Surrogate-model predictions

ML-r2SCAN+rVV10 run on Ru (0001) covered by Pd2Ge (10-10) finished: work of separation = 3.6 J/m²
ML-r2SCAN+rVV10 run on Pm-3m SmRh(100) on Pnma CaSnO3(010) (remark: this method failed a lab check: work of separation) finished: work of separation = 3.3 J/m²
ML-r2SCAN+rVV10 run on CaCN2 (01-12) covered by Nb3Pt (110) (remark: this method failed a lab check: work of separation) finished: work of separation = 1.7 J/m²
ML-r2SCAN+rVV10 run on Cc Cu2GeSe3(010) on Pnma YScO3(100) finished: work of separation = 1.2 J/m²
ML-r2SCAN+rVV10 run on C2/m TaAs2(20-1) on P63/mmc Zr3Al3C5(0001) finished: work of separation = 2.5 J/m²
ML-r2SCAN+rVV10 run on NbGe2 (10-10) covered by ZrH2 (101) finished: work of separation = 2.3 J/m²
ML-r2SCAN+rVV10 run on SrHg (100) covered by MoP2 (010) finished: work of separation = 2 J/m²
ML-r2SCAN+rVV10 run on ZrPtGe (101) covered by Be (0001) finished: work of separation = 3.2 J/m²
ML-r2SCAN+rVV10 run on SrSb2O6 (10-11) covered by KrF2 (101) finished: work of separation = 0.6 J/m²
ML-r2SCAN+rVV10 run on SiO2 (101) [P41212] covered by rhombohedral MoS2 (0001) finished: work of separation = 0.6 J/m²
ML-r2SCAN+rVV10 run on Ce (001) coating on LaAlO3 (11−20) (remark: this method failed a lab check: a work of adhesion's change between two substrates) finished: work of separation = 2.1 J/m²
ML-r2SCAN+rVV10 run on CuAu (101) covered by MoP2 (010) finished: work of separation = 1.8 J/m²